Machine-learning estimates for known or invented materials

crystal	space group	method	result
Ba₂La₂Cu₅Ge₄Pt₈	No. 10	ML-r2SCAN	predicted band-gap energy 0.00 eV
francium potassium titanium oxide (FrKTiO₃)	No. 15	ML-r2SCAN	hole effective mass mh* 3.4 mₑ